These calculated values have been blurred a little, so none is exact

{"compound": "SiC", "space_group": "P63mc", "system": "Hf migration by the interstitial mechanism, 4H, charge 0", "method": "approximate HSE06", "remark": "The lowest form's or the saddle's largest moves, in the smaller cell and then in HSE06, add up to over 0.8 Å, so HSE06's value is less sure", "migration energy in the (0 0 1) plane [eV]": 1.87}
{"compound": "alpha-quartz SiO2", "system": "pair made of an interstitial Na atom and a N dopant on an O site (Na_i–N_O)", "method": "approximate HSE06", "E(+/0) - E_VBM [eV]": 2.74}
{"compound": "rutile (TiO2)", "system": "pair made of an interstitial H atom and a Mg dopant on a Ti site (H_i–Mg_Ti)", "method": "approximate HSE06", "remark": "sensitive to the host's soft mode; the host may rearrange around Mg_Ti–H_i(+2)", "pairing energy for Fermi level at the host's own trapped hole's level (isolated defects minus complex) [eV]": 0.6}
{"compound": "hexagonal La2O3", "space_group": "P-3m1", "system": "pair made of a Zr dopant on a La site and a F dopant on an O site (Zr_La–F_O)", "method": "approximate HSE06", "pairing energy for F_O• + Zr_La′ → (F_O-Zr_La)× (isolated defects minus complex) [eV]": 0.05}